Values estimated by a neural network for known or invented materials.

Crystal & Symmetry & System & Theory & Migration energy barrier [eV] \\
\hline
GdNO3 & Pnma & Gd migration by the vacancy mechanism, charge: 3, path: the easiest & ML-r2SCAN+U on a learned potential's paths & 2.90 \\
Cr2C & P-3m1 & Cr migration by the vacancy mechanism, path: the easiest & ML-r2SCAN on a learned potential's paths & 2.10 \\
MnCr2N3 & C2/m, monoclinic & Va_Mn migration, path: the easiest & ML-r2SCAN on a learned potential's paths & 2.09 \\
barium difluoride & Fm-3m, cubic & Va_F migration, ion charge: -1, path: the easiest & ML-r2SCAN on a learned potential's paths & 0.39 \\
CaZrTiO5 & P-1, triclinic & Va_Ca migration, ion charge: 2, path: the easiest & ML-HSE06 on a learned potential's paths & 2.03 \\
cupric molybdate & I41/a, tetragonal & Va_Cu migration, ion charge: 2, path: the easiest & ML-HSE06 on a learned potential's paths & 1.38 \\
strontium titanium oxide & R3m, rhombohedral & Va_O migration, ion charge: -2, path: the easiest & ML-HSE06 on a learned potential's paths & 0.44 \\
barium zirconium trisulfide & Pnma, orthorhombic & Va_Ba migration, ion charge: 2, path: the easiest & ML-HSE06 on a learned potential's paths & 1.76 \\
CdMgSe2 & R3m, rhombohedral & Mg_i diffusion, ion charge: 2, path: the easiest & ML-HSE06 on a learned potential's paths & 0.85 \\
AgGaO2 & R-3m & Ag migration by the vacancy mechanism, charge: 1, path: the easiest & ML-HSE06 on a learned potential's paths & 0.52 \\
Mg(SH)Cl & P63mc & Mg migration by the vacancy mechanism, charge: 1, path: the easiest & ML-HSE06 on a learned potential's paths & 0.66 \\
LaSiO3 & P21/c, monoclinic & Va_O migration, ion charge: -2, path: the easiest & ML-r2SCAN on a learned potential's paths & 0.74 \\